Output of a DFT surrogate for known or invented materials:

GePb₅Se₅ (No. 12)
functional: ML-r2SCAN+rVV10
interband ε2 (1 eV): 11

Ce₂P₆Sr₃U (No. 12)
functional: ML-r2SCAN+rVV10
interband ε2 (1 eV): 5.3

LaSnBi (Cmcm)
functional: ML-DFT (r2SCAN)
interband ε2 (1 eV): 27

Li₂Nb₃Nd₂ (No. 63)
functional: ML-DFT (r2SCAN)
interband ε2 (1 eV): 43

BaMg₄ (No. 139)
functional: ML-DFT (r2SCAN)
interband ε2 (1 eV): 38

LuMoC2 (R-3m)
functional: ML-DFT (r2SCAN)
interband ε2 (1 eV): 20

Co₃Pd₂PtRh₆Sr₄ (No. 31)
functional: ML-DFT (r2SCAN)
interband ε2 (1 eV): 38

Ho5S5Se2 (C2/m)
functional: ML-r2SCAN+rVV10
interband ε2 (1 eV): 4.4

AuLa₂Mn₂Rh₃SrZn₃ (No. 63)
functional: ML-DFT (r2SCAN)
interband ε2 (1 eV): 37

Al₉CoFe₃Mg₃Pd₃ (No. 10)
functional: ML-DFT (r2SCAN)
interband ε2 (1 eV): 35

Ge₄InSn₃Y₂ (No. 115)
functional: ML-DFT (r2SCAN)
interband ε2 (1 eV): 56

Ag₇P (No. 225)
functional: ML-DFT (r2SCAN)
interband ε2 (1 eV): 54

MgSn₄Sr (No. 55)
functional: ML-DFT (r2SCAN)
interband ε2 (1 eV): 53

Ag₂NiSi₅Y₁₀Yb₂ (No. 42)
functional: ML-DFT (r2SCAN)
interband ε2 (1 eV): 30

Ba₂SnZr₆ (No. 12)
functional: ML-DFT (r2SCAN)
interband ε2 (1 eV): 36

AlCuGa₂Y (No. 160)
functional: ML-DFT (r2SCAN)
interband ε2 (1 eV): 28

LaMnGe (I41md)
functional: ML-DFT (r2SCAN)
interband ε2 (1 eV): 23

RbKHg2P2 (P-3m1)
functional: ML-r2SCAN+rVV10
interband ε2 (1 eV): 6

Ba₄CaPd₅Sn (No. 187)
functional: ML-DFT (r2SCAN)
interband ε2 (1 eV): 22

Pd₅SbZn (No. 123)
functional: ML-DFT (r2SCAN)
interband ε2 (1 eV): 32

TiRuFeZn (F-43m)
functional: ML-DFT (r2SCAN)
interband ε2 (1 eV): 39

Ga₈La₃Pd₃ (No. 71)
functional: ML-DFT (r2SCAN)
interband ε2 (1 eV): 36

Y2RhAuGa4 (Amm2)
functional: ML-DFT (r2SCAN)
interband ε2 (1 eV): 24

Ca₂Ga₃IrRu₃ (No. 12)
functional: ML-DFT (r2SCAN)
interband ε2 (1 eV): 39

Ga₇La₇Sc₂ (No. 83)
functional: ML-DFT (r2SCAN)
interband ε2 (1 eV): 39

Co₃Ni₂Pt (No. 123)
functional: ML-DFT (r2SCAN)
interband ε2 (1 eV): 41

Ga₃Ir₄La₂Y (No. 115)
functional: ML-DFT (r2SCAN)
interband ε2 (1 eV): 26

GaMg₄Pd₃ (No. 123)
functional: ML-DFT (r2SCAN)
interband ε2 (1 eV): 34

Al₂GeMo₃Si₃ (No. 5)
functional: ML-DFT (r2SCAN)
interband ε2 (1 eV): 9

ScSn (No. 187)
functional: ML-DFT (r2SCAN)
interband ε2 (1 eV): 26

AgIr₂Sc (No. 164)
functional: ML-DFT (r2SCAN)
interband ε2 (1 eV): 36

Pu10ZrTeW2S12 (Cmcm)
functional: ML-DFT (r2SCAN)
interband ε2 (1 eV): 18